| crystal | symmetry | case | theory | result |
|---|---|---|---|---|
| Ti6NbCr2 | P-3m1 | - | ML-DFT (r2SCAN) | interband contribution to ε_2 at 1 eV 44.2 |
| Pd6SrTe2 | I4mm | - | ML-r2SCAN+rVV10 | density of states at the Fermi level 0.577 per eV per atom |
| NiSi(BO3)2 | R-3 | 300 K | ML-r2SCAN+U | phononic thermal diffusivity 9.1 mm²/s |
| Mn3IrAl | P212121 | - | ML-DFT (r2SCAN) | density of states at the Fermi level with spin-orbit coupling 0.513 per eV per atom |
| Ba2AcAmO6 | Cm | - | ML-r2SCAN+U | F_vib(1000 K) -339 meV atom⁻¹ |
| Ce3EuO4Cl4 | C222 | - | ML-r2SCAN+U | highest magnetic moment on any atom 6.4 μB |
| Ba2CoGaO5 | P21 | - | ML-r2SCAN+U | elastic anisotropy index Aᵁ 0.72 |
| Ra3MnNb2O9 | P-3m1 | - | ML-r2SCAN+U and HSE06 | frequency of the highest polar LO mode 752 cm^-1 |
| SmBO3 | R-3c | - | ML-hybrid DFT (HSE06) | electronic polarizability volume 6.31 Å³ per formula unit |
| Rb2H2P2O7 | C2/c | - | ML-r2SCAN shifted to the HSE06 gap | birefringence Δn at 589 nm 0.036 |
| LiPdIr4 | Cmcm | - | ML-r2SCAN+rVV10 | crystal binding energy relative to isolated atoms 6.04 eV per atom |
| Zn(SH)2 | P-3m1 | - | ML-r2SCAN+rVV10 | density of states effective mass of holes 2.55 m_0 |
| Co2NiZn3 | P4/mmm | - | ML-DFT (r2SCAN) | R(450 nm) 47.8 % |
| Th2V9As3P12S37 | P3m1 | 300 K | ML-r2SCAN+rVV10 | lattice thermal conductivity at a grain size of 100 nm 1.33 W/m·K |
| Ba5Sr3Sb6 | R-3c | - | ML-r2SCAN+rVV10 | F_vib(1000 K) -559 meV atom⁻¹ |
| Li9MnFe6(PO4)8 | Pm | - | ML-r2SCAN+U | logarithmic derivative of the magnetic moment with respect to volume 0.04 |